Machine-learning estimates, not calculations

compound  theory  remark  work of separation [J/m²]
cubic ScSb (100) on cubic CdTe (100)  ML-estimated r²SCAN+rVV10  this method failed a lab check: work of separation  0.43